Estimated by a model fitted to DFT

At the ML-estimated r2SCAN+rVV10 level, R-3m PtTe(0001) on P63mc InN(0001)B (remark: this method failed a lab check: work of separation) shows a separation work of 0.94 J m-2.

According to ML-estimated r2SCAN+rVV10, tetragonal FeGa3(001)/cubic CaS(100) has a separation work of 0.56 J m-2.

According to ML-estimated r2SCAN+rVV10, Pm-3m LaMg(111) on P63/mmc Ta2AlC(0001) has a separation work of 2.86 J m-2.

At the ML-estimated r2SCAN+rVV10 level, Cu(111) on SrHfO3(001) (orthorhombic perovskite structure) (remark: this method failed a lab check: a work of adhesion's change between two substrates) shows an ideal work of separation (W_sep) of 1.15 J m-2.

At the ML-estimated r2SCAN+rVV10 level, Cu(111) on Sc2Si2O7(110) (remark: this method failed a lab check: a work of adhesion's change between two substrates) shows an ideal work of separation (W_sep) of 0.75 J m-2.

According to ML-estimated r2SCAN+rVV10, pyroxene-type BiGaO3(010)/cubic AlP(110) has a separation work of 0.65 J m-2.

At the ML-estimated r2SCAN+rVV10 level, bcc Ta(100)/cubic CsAu(110) (remark: this method failed a lab check: work of separation) shows a separation work of 1.63 J m-2.

At the ML-estimated r2SCAN+rVV10 level, Pnnm In4Se3(010) on I-42d MgGeAs2(001) shows a separation work of 0.57 J m-2.

At the ML-estimated r2SCAN+rVV10 level, P-3m1 TiTe2(0001) on P63/mmc TaS2(0001) shows a separation work of 0.34 J m-2.

According to ML-estimated r2SCAN+rVV10, Cmcm CaAg(001) on Im-3m Ta(110) has a separation work of 2.18 J m-2.

At the ML-estimated r2SCAN+rVV10 level, tetragonal TiAl(101)/rhombohedral ZnPdF6(01-12) (remark: this method failed a lab check: work of separation) shows a separation work of 5.93 J m-2.

According to ML-estimated r2SCAN+rVV10, Fm-3m Pd(110) on R-3m Pt2Te3(0001) has a separation work of 2.02 J m-2.

At the ML-estimated r2SCAN+rVV10 level, Fd-3m TiW(100) [bcc (100)] on F-43m TbNiSb(100) (remark: this method failed a lab check: work of separation) shows a separation work of 3.33 J m-2.

According to ML-estimated r2SCAN+rVV10, tetragonal TiSb2(101)/CsCl-type PrHg(111) has a separation work of 2.06 J m-2.

At the ML-estimated r2SCAN+rVV10 level, CsCl-type PrCd(100)/antiperovskite Ti3AlN(100) shows a separation work of 2.25 J m-2.

According to ML-estimated r2SCAN+rVV10, fcc Ag(111)/zinc-blende ZnTe(110) (remark: this method failed a lab check: work of separation) has a separation work of 0.78 J m-2.